Estimated by a model fitted to DFT

With estimated HSE06, we obtain for a B dopant on a C site neighboring interstitial Ni in 4H-carborundum a pair binding energy (B_C⁻ + Ni_i⁰ → (B_C-Ni_i)⁻, positive if bound) of 0.47 eV.

Calculations on interstitial Cr next to interstitial H in alpha-quartz SiO2 (space group P3221) with ML-HSE06 yield a pair binding energy (Cr_i⁰ + H_i⁻ → (Cr_i-H_i)⁻, positive if bound) of 0.76 eV.

With estimated HSE06, we obtain for Ca on Ti's site next to P on O's site in anatase TiO2 (space group I41/amd) a pair binding energy (E_F at midgap, positive if bound) of 1.79 eV.

With surrogate HSE06, we obtain for a F dopant on an O site neighboring interstitial Be in ferroelectric orthorhombic hafnium(IV) oxide a pair binding energy (E_F at the CBM, positive if bound) of 1.01 eV.

Calculations on interstitial F neighboring interstitial Mn in zinc-blende ZnS (space group F-43m) with ML-HSE06 yield a pair binding energy (F_i⁰ + Mn_i²⁺ → (F_i-Mn_i)²⁺, positive if bound) of 1.27 eV.

With estimated HSE06, we obtain for a Cl dopant on a N site neighboring a vacancy on the N sublattice in hexagonal boron nitride a pair binding energy (E_F at the VBM, positive if bound) of -1.59 eV.

With estimated HSE06, we obtain for a Sb dopant on a Ga site neighboring a Sn dopant on an In site in indium gallium zinc oxide (space group P2/m) (atomically ordered alloy) a pair binding energy (Sb_Ga²⁺ + Sn_In⁺ → (Sb_Ga-Sn_In)³⁺, positive if bound) of -0.61 eV.

Calculations on interstitial Cl neighboring a N interstitial in gallium mononitride with ML-estimated HSE06 yield a pair binding energy (E_F at the CBM, positive if bound) of 0.48 eV.

Calculations on C on Ge's site next to Cu on Ge's site in alpha-quartz GeO2 (space group P3121) with surrogate HSE06 yield a pair binding energy (C_Ge⁰ + Cu_Ge²⁻ → (C_Ge-Cu_Ge)²⁻, positive if bound) of 0.82 eV.

With estimated HSE06, we obtain for P on Ge's site next to interstitial Ni in diamond-cubic Ge (space group Fd-3m) a pair binding energy (neutral defects, positive if bound) of 0.02 eV.

Calculations on a Ba dopant on a Ga site neighboring a Fe dopant on a Ga site in β-gallium sesquioxide (space group C2/m) with ML-estimated HSE06 yield a pair binding energy (neutral defects, positive if bound) of 0.42 eV.

With estimated HSE06, we obtain for a substitutional N impurity neighboring interstitial Co in carbon (space group Fd-3m) a pair binding energy (N_C⁻ + Co_i⁰ → (N_C-Co_i)⁻, positive if bound) of 2.36 eV.

With ML-estimated HSE06, we obtain for a Se dopant on an O site neighboring a Zr interstitial in hafnium zirconate (space group Pc) (atomically ordered alloy) a pair binding energy (E_F at midgap, positive if bound) of 0.57 eV.

Calculations on a Si dopant on an Al site neighboring a Sr dopant on an Al site in rhombohedral perovskite lanthanum aluminium oxide with ML-HSE06 yield a pair binding energy (neutral defects, positive if bound) of 4.95 eV.

With estimated HSE06, we obtain for a B dopant on a Zr site neighboring interstitial F in monoclinic zirconium(IV) oxide a pair binding energy (B_Zr⁻ + F_i⁻ → (B_Zr-F_i)²⁻, positive if bound) of 0.42 eV.

Calculations on an As dopant on a Si site neighboring a vacancy on the Si sublattice in beta-trisilicon tetranitride with ML-HSE06 yield a pair binding energy (neutral defects, positive if bound) of 4.16 eV.